A fitted model's guesses for materials that may not exist

Calculations on GaAs covered by a-Al₀.₉La₀.₁O₁.₅ with ML-r2SCAN with hybrid band edges (remark: a learned potential made the glass; this method failed a lab check) yield an electron barrier of 2.36 eV.
With ML-r2SCAN with hybrid band edges, we obtain for GaN covered by a-Y₀.₇Ba₀.₃O₀.₈₂N₀.₃₅ (remark: a learned potential made the glass; this method failed a lab check) an electron barrier of 0.51 eV.
Calculations on amorphous Sm0.7Nd0.3O1.5 on 4H-SiC with ML-r2SCAN with hybrid band edges (remark: a learned potential made the glass; this method failed a lab check; 4f levels left out) yield an electron barrier of -0.31 eV.
With ML-r2SCAN with hybrid band edges, we obtain for GaN covered by a-Sr₀.₅Nb₀.₅O₁.₅N₀.₁₇ (remark: a learned potential made the glass; this method failed a lab check) an electron barrier of 1.44 eV.
With ML-r2SCAN with hybrid band edges, we obtain for InGaAs₂ covered by a-La₀.₆Ca₀.₄O₁.₃ (remark: a learned potential made the glass; this method failed a lab check) an electron barrier of 2.54 eV.
Calculations on amorphous Zr0.9Si0.1O1.22N0.52 on In2AsP with ML-r2SCAN with hybrid band edges (remark: a learned potential made the glass; this method failed a lab check) yield an electron barrier of 1.99 eV.
With ML-r2SCAN with hybrid band edges, we obtain for monolayer MoSe₂ covered by a-La₀.₉Ta₀.₁O₁.₆ (remark: a learned potential made the glass; this method failed a lab check) an electron barrier of 3.38 eV.
Calculations on 4H-SiC covered by a-Ga₀.₈Y₀.₂O₁.₅ with ML-r2SCAN with hybrid band edges (remark: a learned potential made the glass; this method failed a lab check) yield an electron barrier of -0.69 eV.
With ML-r2SCAN with hybrid band edges, we obtain for InGaAs₂ covered by a-Y₂N₃ (remark: a learned potential made the glass; this method failed a lab check) an electron barrier of 1.08 eV.
With ML-r2SCAN with hybrid band edges, we obtain for SiGe covered by a-B₀.₇Si₀.₃ON₀.₄₃ (remark: a learned potential made the glass; this method failed a lab check) an electron barrier of 3.72 eV.
With ML-r2SCAN with hybrid band edges, we obtain for 4H-SiC covered by a-Ta₀.₈Sn₀.₂O₂.₄ (remark: a learned potential made the glass; this method failed a lab check) an electron barrier of 0.23 eV.
With ML-r2SCAN with hybrid band edges, we obtain for 4H-SiC covered by a-PO₁.₅₂N₀.₆₅ (remark: a learned potential made the glass; this method failed a lab check) an electron barrier of 3.91 eV.
With ML-r2SCAN with hybrid band edges, we obtain for SiGe covered by a-Hf₀.₇B₀.₃O₁.₈₅ (remark: a learned potential made the glass; this method failed a lab check) an electron barrier of 2.27 eV.
Calculations on amorphous Hf0.7Ta0.3O2.15 on Si with ML-r2SCAN with hybrid band edges (remark: a learned potential made the glass; this method failed a lab check) yield an electron barrier of 1.12 eV.
With ML-r2SCAN with hybrid band edges, we obtain for 4H-SiC covered by a-Y₀.₉Sc₀.₁O₀.₉₁N₀.₃₉ (remark: a learned potential made the glass; this method failed a lab check) an electron barrier of -0.32 eV.
Calculations on 4H-SiC covered by a-Si₀.₉Nd₀.₁O₁.₉₅ with ML-r2SCAN with hybrid band edges (remark: a learned potential made the glass; this method failed a lab check; 4f levels left out) yield an electron barrier of 2.73 eV.